Estimates from a network trained on simulations:

- 3C-metallic silver, dilute-limit Sn incorporation: ML-DFT-r2SCAN heat of solution from its element 0.04 eV
- glassy AlSiSrOxNy (Al:Si:Sr = 52:45:3, O:N = 77:23): ML-DFT-r2SCAN (remark: a learned potential made the glass) formation energy -2.54 eV/atom
- Y2Ni2O5 (No. 10): ML-r2SCAN+U hole mass 2.89 m_e
- boron arsenate (No. 152), Sb on the O site: ML-r2SCAN with HSE06 band edges (remark: further charges may be stable) transition level above valence band (+1/0) 3.49 eV
- CuCoF3 (No. 167): ML-DFT-HSE06 estimated band gap 2.27 eV
- amorphous SiO2/HfO2 gate stack with 75% W–25% Sr oxide dipole layer: ML-DFT-r2SCAN (remark: a learned potential made the glass; this method failed a lab check; the HfO2 is largely crystalline) threshold shift -0.499 V
- MoN (P63mc): ML-DFT-PBEsol phonon-limited resistivity at 300 K 37.4 μΩ cm
- Bi(0001)/MoO2(010) interface: ML-r2SCAN+rVV10 (remark: this method failed a lab check) work of separation 0.37 J/m²
- glassy Si0.97Sr0.03O1.97: ML-r2SCAN+rVV10 (remark: a learned potential made the glass) formation energy -2.99 eV/atom
- CuSnO3 (P21/c), (10-2) surface, from the bulk band edges: ML-DFT-HSE06 ionization energy 7.53 eV
- InAsP (75% P)/InGaSb (56.25% In) heterojunction grown on InP(001): ML-HSE06 + spin-orbit coupling (remark: this method failed a lab check) electron barrier from the first layer into the second 0.37 eV
- (100) Cs2MgAu4 surface (No. 15): ML-DFT-r2SCAN work function 2.15 eV
- Ba2ErBiO6 (C2/m), Sc on Er's site: an ML model of the study of a defect (r2SCAN, against HSE06's band edges) (remark: further charges may be stable) defect's formation energy in mid-gap, under the growth that favours it 0.00 eV
- Ti2NbO5N (P21/c), neutral Nb vacancy, Nb-rich: ML-DFT-r2SCAN formation energy 11.45 eV
- Cd2PaPuO8 (No. 65), Pa on the Pu site: ML-r2SCAN with HSE06 band edges (remark: further charges may be stable) transition level above valence band (+1/0) 0.71 eV
- Ge4SeS3 (P-1), Mn on Ge's site: an ML model of the study of a defect (r2SCAN+rVV10, against HSE06's band edges) (remark: further charges may be stable) defect's formation energy in mid-gap, under the growth that favours it 0.58 eV
- hexagonal Hf(0001)/rhombohedral Cs2O(0001) stack: ML-r2SCAN+rVV10 (remark: this method failed a lab check) work of separation 0.42 J/m²
- Pt3S2 (No. 155): ML-DFT-r2SCAN estimated band gap 0.00 eV
- cubic CaS(100)/hexagonal InN(10-10) heterojunction: ML-r2SCAN+rVV10 with HSE06 band edges valence offset (film less substrate) -0.43 eV
- Zn5Cu3MoWO12 (No. 146): ML-DFT-HSE06 estimated band gap 0.78 eV
- α-SrBr2(001)/C-type Lu2O3(110) heterojunction: ML-r2SCAN+rVV10 with HSE06 band edges valence offset (film less substrate) 0.00 eV
- Ta2Si/AlN(0001): ML-r2SCAN with HSE06 band edges (remark: this method failed a lab check) electron barrier 2.25 eV
- KTa3S6 (No. 189): ML-r2SCAN+rVV10 estimated band gap 0.00 eV
- orthorhombic Co2Si(101) on an olivine-type Ca2GeO4(010) substrate: ML-r2SCAN+rVV10 with HSE06 band edges (remark: this method failed a lab check) electron barrier 1.36 eV
- glassy HfZrAlOxNy (Hf:Zr:Al = 75:16:9, O:N = 50:50): ML-r2SCAN+rVV10 (remark: a learned potential made the glass) formation energy -2.65 eV/atom
- TiTeO in bilayer form: ML-r2SCAN+rVV10 (remark: this method failed a lab check) work of separation 0.324 J/m²
- Cs6B6Se14S7 (No. 15): ML-r2SCAN and r2SCAN+rVV10 static dielectric constant 6.34
- LaScO3/NaTaO3 heterojunction grown on NdGaO3(001): an ML model of a dielectric-dependent hybrid + spin-orbit coupling (remark: this method failed a lab check) electron barrier from the first layer into the second -2.19 eV
- glassy Ge33S35Se32: ML-DFT-r2SCAN (remark: a learned potential made the glass) static dielectric constant 7.06
- CaTi2O5 (Pbam), N on O's site, in the growth that favours it most: ML-r2SCAN with HSE06 band edges (remark: further charges may be stable) formation energy with Fermi level in mid gap 2.08 eV
- rhombohedral KErS2(10-11)/cubic LuNiSb(110) heterojunction: ML-r2SCAN+rVV10 with HSE06 band edges (remark: 4f levels left out) valence offset (film less substrate) -2.61 eV
- (012) RbGd9Y3NbO21 surface (No. 2), from the bulk band edges: ML-DFT-HSE06 ionization energy 6.43 eV